In3Au12Mg (#123) was studied in ML-r²SCAN, where its bulk modulus B equals 128 GPa.

Within ML-r²SCAN, MnVB3 (#63) is found to have a specific isochoric heat capacity cv at T = 298 K of 0.58 J g⁻¹ K⁻¹.